Surrogate-model predictions

compound, theory, remark, work of separation [J/m²]
film of orthorhombic V3B4 (001) on hexagonal InN (10-10), estimated r2SCAN+rVV10, this method failed a lab check: work of separation, 3.16
film of hexagonal C (0001) on hexagonal ZnO (0001)A, estimated r2SCAN+rVV10, this method failed a lab check: work of separation, 0.43
I4mm Pb2ZrTiO6(110) [perovskite (100)] on C2/c LuNbO4(010), estimated r2SCAN+rVV10, -, 0.96
film of cubic YB6 (111) on cubic LaSn3 (111), estimated r2SCAN+rVV10, -, 1.15